- Ra2GaSbSe5 (#62): ML-DD-r²SCANH with spin-orbit coupling estimated band-gap energy 2.73 eV
- Rb6MgO4 (#186): ML-r²SCAN+rVV10 elastic shear modulus 14.5 GPa
- Lu3ScCo4O12 (#73): ML-DFT-r2SCAN K_0 203 GPa
- cubic TaIr3(100) with a tetragonal Ba2ZrO4(001) overlayer: ML-r²SCAN+rVV10 (remark: this method failed a lab check) separation work 2.03 J/m^2
- InGaAs (In content 43.75%)/In0.1875Ga0.8125As0.8125P0.1875 heterojunction, pseudomorphic on GaAs(001): ML-HSE06+SOC (remark: this method failed a lab check) ΔE_v (In0.4375Ga0.5625As relative to In0.1875Ga0.8125As0.8125P0.1875) 0.19 eV
- amorphous tantalum germanium indium silicon oxide (Ge/(Ta+Ge+In+Si) = 0.27, In/(Ta+Ge+In+Si) = 0.13, Si/(Ta+Ge+In+Si) = 0.11): ML-r²SCAN+rVV10 (remark: a learned potential made the glass) Young's modulus (Y) 79 GPa
- TiNb5Si6 (#12), (10-1)-oriented surface: ML-DFT-r2SCAN work function 4.23 eV
- Li2MgSnS4 (#111), (001)-oriented surface: ML-r²SCAN+rVV10 ionization potential 5.46 eV
- La6NiAs2 (P-62m), (10-10) surface: ML-r²SCAN+rVV10 surface energy σ 0.90 J/m^2
- cation-ordered rock-salt lithium orthoniobate (100) on cubic lead sulfide (100): ML-r²SCAN+rVV10 with HSE06 band edges ΔE_v (Li3NbO4 relative to PbS) -3.12 eV
- U2Zr3Si4 (#92), (110)-oriented surface: ML-r²SCAN+rVV10 work function 3.88 eV
- CaHfZn3CuO7 (R3m): ML-DFT-r2SCAN directionally averaged lattice thermal conductivity κ_l at 300 K for a monoisotopic composition (Peierls–Boltzmann equation, r2SCAN) 6.7 W/m·K
- stack with a mixed oxide of aluminum (75%) and yttrium (25%) between amorphous SiO2 and amorphous HfO2: ML-DFT-r2SCAN (remark: a learned potential made the glass; this method failed a lab check; the HfO2 is largely crystalline) gate threshold voltage shift -0.021 V
- TcIn2O4 (#122): ML-r²SCAN+U K_0 148 GPa
- Si2S2I (#2): ML-r²SCAN+rVV10 electron band mass 0.88 m_e
- ordered GeSe0.25S0.75 (#2), S_Se + Se_S antisite pair, charge: 0: ML-r²SCAN+rVV10 ΔE for site exchange of a nearby atom pair -0.05 eV
- yttrium scandate/strontium titanate heterojunction, pseudomorphic on BiScO3(001): an ML model of a dielectric-dependent hybrid+SOC (remark: this method failed a lab check) ΔE_c (SrTiO3 relative to YScO3) -2.81 eV
- amorphous Se-Al-As (13 at.% Al and 9 at.% As, balance Se): ML-r²SCAN+rVV10 (remark: a learned potential made the glass) Young's modulus (Y) 16.2 GPa
- β-(Al0.625Ga0.375)2O3/β-Ga2O3 heterojunction, pseudomorphic on β-Al0.25Ga1.75O3(001): an ML model of a dielectric-dependent hybrid+SOC (remark: this method failed a lab check) ΔE_v (β-Al1.25Ga0.75O3 relative to β-Ga2O3) -0.18 eV
- CsMgScSeS2 (#146): ML-r²SCAN+rVV10 electron band mass 1.43 m_e
- Y5ZnTe4 (#87): ML-DFT-r2SCAN electrical resistivity at 300 K 54 μΩ cm
- TlNbOBr4 (#5): ML-DFT-r2SCAN estimated band-gap energy 1.41 eV
- P63mc CdS(11-20) on R-3m MgAl2Se4(0001): ML-r²SCAN+rVV10 with HSE06 band edges ΔE_v (CdS relative to MgAl2Se4) -0.99 eV
- OsTe3 (#58), vacancy-mediated Os self-diffusion, path: the easiest: ML-r²SCAN on a learned potential's paths activation barrier for hopping 2.96 eV
- GeSe (#62), neutral point defect Vac_Ge, Ge-rich: ML-r²SCAN+rVV10 energy of formation 1.34 eV
- Ir(111) on MoB(112) (α-MoB structure): ML-r²SCAN+rVV10 (remark: this method failed a lab check) ideal work of separation (W_sep) 4.84 J/m^2
- niobium(110) on α-MoB-structured tungsten monoboride (110): ML-r²SCAN+rVV10 (remark: this method failed a lab check) ideal work of separation (W_sep) 4.61 J/m^2
- SrSnO3/NaTa0.5Sb0.5O3 on GdScO3(001): an ML model of a dielectric-dependent hybrid+SOC (remark: this method failed a lab check) ΔE_v (SrSnO3 relative to NaTa0.5Sb0.5O3) -0.13 eV
- stack with a mixed oxide of germanium (75%) and neodymium (25%) between amorphous SiO2 and amorphous HfO2: ML-DFT-r2SCAN (remark: a learned potential made the glass; this method failed a lab check; the HfO2 is largely crystalline) gate threshold voltage shift -0.201 V
- RbTl2YI6 (R3), (11-20) surface: ML-r²SCAN+rVV10 ionization potential 6.23 eV
- amorphous Ni-B (46 at.% B, balance Ni, mass density 2.718 g cm⁻³): ML-r²SCAN+rVV10 (remark: a learned potential made the glass) Young's modulus (Y) 279 GPa
- amorphous ZrYON (29.4 at.% Zr, 10.3 at.% Y, 31.9 at.% O and 28.3 at.% N): ML-r²SCAN with HSE06's shift (remark: a learned potential made the glass; this method failed a lab check) estimated E_Tauc 3.08 eV